Approximate values: calculated results with some random noise added.

The ΔE for impurity transfer (bulk Ge → bulk Si0.5Ge0.5) that approximate DFT-HSE06 assigns to Sn in place of Ge or Si at the interface of Si0.5Ge0.5 on Ge(001) (1.55×10¹⁴ per cm²) (remark: the alloy is an ordered stand-in) is 0.0 eV.
Q: What is the approximate r2SCAN+rVV10 with HSE06 band edges n-type SBH for the I4/mcm W5Si3(101)/Pnna SnWO4(010) interface (remark: this method failed a lab check: a barrier's change between two metals on one substrate)? A: 0.3 eV.
The entry for Ga on Sn's site next to a vacancy of O in rutile SnO2 (P42/mnm) records the approximate DFT-HSE06 pair binding energy for neutral pair from neutral constituents (positive = bound) as 2.67 eV.
This section concerns a pair made of a Zr-on-In substitution and H in an interstitial position (Zr(In)–H(i)) in bixbyite In2O3 (Ia-3), whose pair binding energy for (Zr(In)–H(i))^{2+} from Zr(In)^{+} + H(i)^{+} (positive = bound) in approximate DFT-r2SCAN is -0.45 eV.
With the approximate r2SCAN+rVV10 functional, the interface separation energy for a film of I4/mcm Mo2B(001) on P4/mmm TiAl(001) works out to about 6.2 J m-2.
The approximate DFT-r2SCAN data give the pair binding energy for (La(Hf)–Mg(Hf))^{-} from La(Hf)^{-} + Mg(Hf)^{0} (positive = bound) for a pair made of a La-on-Hf substitution and a Mg-on-Hf substitution (LaHf–MgHf) in HfO2 (Pca21) (remark: the host may rearrange around Mg_Hf(0)) as 1.3 eV.
The pair binding energy for neutral pair from neutral constituents (positive = bound) obtained with approximate DFT-HSE06 for a pair made of a C antisite on the Si site and a N-on-C substitution (CSi–NC) in 3C-SiC is about 0.7 eV.
We report the approximate PBE0 pair binding energy for (Cl(O)–Ga(Zn))^{2+} from Cl(O)^{+} + Ga(Zn)^{+} (positive = bound) for a pair made of a Cl-on-O substitution and a Ga-on-Zn substitution (ClO–GaZn) in ZnO as about -1.24 eV.
